Estimated by a model fitted to DFT

ML-r²SCAN+rVV10 predicts that Pm-3m nickel monoaluminide (110) grown on Pm-3m ScRh3(100) has a work of separation of 4.32 J/m². ML-r²SCAN+rVV10 gives F-43m zinc selenide (111)B grown on R-3m KErTe2(0001) a work of separation of 0.61 J/m². ML-r²SCAN+rVV10 gives I4/mcm pentatungsten trisilicide (100) grown on Pm-3n V3Sb(100) a work of separation of 3.67 J/m². ML-r²SCAN+rVV10 predicts that Fm-3m hafnium nitride (100) grown on P6/mmm magnesium diboride (10-11) has a work of separation of 2.07 J/m². ML-r²SCAN+rVV10 predicts that P6_3mc molybdenum mononitride (10-10) grown on Fd-3m zinc gallate (100) (remark: this method failed a lab check: work of separation) has a work of separation of 2.42 J/m². ML-r²SCAN+rVV10 predicts that P6_3/mmc strontium(10-10) grown on P6_3/mmc zinc(10-10) has a work of separation of 1.41 J/m². ML-r²SCAN+rVV10 predicts that gold(111) on a ruthenium diboride (110) (ruthenium diboride type) substrate (remark: this method has passed no lab check, and failed one on pairs that react) has a work of separation of 2.53 J/m². ML-r²SCAN+rVV10 predicts that Fdd2 Ba3P4(110) grown on Fd-3m zinc gallate (100) has a work of separation of 1.66 J/m².